formula; space group; case; method; remark; result
Fm-3m Ag(100) on R3m InGaZnO4(11-20); -; -; ML-r2SCAN+rVV10 with HSE06 band edges; this method failed a lab check; Schottky barrier height for electrons 0.42 eV
trigonal Cd3PoTe2; P3121, #152; temperature: 300; ML-r2SCAN+rVV10; -; average lattice thermal conductivity κL at 300 K without isotope scattering (Boltzmann transport equation, r2SCAN) 0.71 W/m-K
tetragonal Ag2ZnSiTe4; I-4, #82; -; ML-r2SCAN+rVV10; -; average lattice thermal conductivity κL at 300 K without isotope scattering (Boltzmann transport equation, r2SCAN) 1.09 W/m-K
cubic Ca3CuO4; Pm-3m, #221; (100) facet; ML-RPBE; -; RPBE ΔE_ads(*O) 2.48 eV
beta-RbNdMo2O8; -; vanadium substitutional on Mo, in the growth that favours it most; ML-r2SCAN with HSE06 band edges; further charges may be stable; formation energy for EF in the middle of the band gap 1.28 eV
RbK3Cu4Si8Te16; I-4; (100) surface; ML-DFT-r2SCAN; -; surface energy 0.18 J/m²
ZnBePN3; Pna21; N on Be's site; ML-DFT-HSE06; further charges may be stable; transition level ε(0/-1) measured from the VBM 2.44 eV
Zn in an hcp Co matrix (T = 700 K); -; -; ML-DFT-r2SCAN; -; free energy of solute segregation to grain boundaries -0.13 eV
In impurity in Al at T = 650 K; -; -; ML-DFT-r2SCAN; -; free energy of solute segregation to grain boundaries -0.50 eV
GaAs(100) covered by ScRu; -; -; ML-DFT-r2SCAN; -; interface energy -0.37 J/m²
tetragonal Nb2TeO6; P42/mnm, #136; -; ML-DFT-r2SCAN; -; estimated bandgap energy 0.09 eV
Mo6AgTe6 homobilayer; -; -; ML-r2SCAN+rVV10; this method failed a lab check; interlayer separation energy 0.348 J/m²
hexagonal Hf4In2SiGeTe4; P63/mmc, #194; -; ML-DFT-HSE06; -; estimated bandgap energy 0.00 eV
tetragonal SrYAlTiO6; P-4m2, #115; -; ML-DFT-r2SCAN; -; static dielectric constant κ 32.9
monoclinic Ba2Y2O5; C2/m, #12; Zr substitutional on Y (Zr_Y); ML-DFT-HSE06; further charges may be stable; transition level ε(+1/0) measured from the VBM 4.35 eV
Pnma BaCO3(101) on I-42d CuAlS2(101); -; -; ML-r2SCAN+rVV10; this method failed a lab check; work of interfacial separation 0.80 J/m²